Predictions of a model fitted to DFT for possibly hypothetical materials (not first-principles results):

Compound	Symmetry	Method	Estimated E_g [eV]
cubic Fe5AlS8	No. 216	ML-r²SCAN+rVV10	0.00
monoclinic Zr5Ga6	No. 12	ML-r2SCAN	0.00
hexagonal CsTh6La9Ge7As2	No. 187	ML-r2SCAN	0.00
LaNi3Si2	P3m1	ML-r2SCAN	0.00
tetragonal Ca2Ni3CuMn4	No. 115	ML-r2SCAN	0.00
monoclinic PbTiI6	No. 15	ML-r²SCAN+rVV10	1.09
triclinic Sr2Cu2CoO7	No. 1	ML-TASK	0.00
Ba2ZrNbO6	P21/c	ML-r²SCAN+rVV10	0.00